CoAsS(010)/Na3AgO2(110) interface | ML-r²SCAN+rVV10 with HSE06 band edges | E_v(CoAsS) - E_v(Na3AgO2): -0.46 eV
a-Si–Zr–O–N (38.4 at.% Si, 1.2 at.% Zr, 23 at.% O and 37.5 at.% N) | ML-DFT (r2SCAN) (remark: a learned potential made the glass) | static relative permittivity ε_r: 7.23
a-Hf–Al–Ga–O (22.7 at.% Hf, 9.9 at.% Al, 2.8 at.% Ga and 64.5 at.% O) | ML-r²SCAN+rVV10 (remark: a learned potential made the glass) | ρ: 7.80 g/cm3
Sc2YB6 [P6/mmm] | ML-DFT (r2SCAN) | G-modulus: 189 GPa
SbCl2 [C2/m], (001) surface, from the bulk band edges | ML-r²SCAN+rVV10 | ionization energy: 6.13 eV
single-layer WSi2N4 supported on Ta2Se | ML-r²SCAN+rVV10 | rigid work of separation: 0.35 J m-2
amorphous Sc0.7Zn0.3O1.35 in contact with Si | ML-r²SCAN with hybrid band edges (remark: a learned potential made the glass; this method failed a lab check) | conduction band offset (Sc0.7Zn0.3O1.35 relative to Si): 1.19 eV
calcium zirconium borate [R-3] | ML-hybrid DFT (HSE06) | predicted band-gap energy: 6.38 eV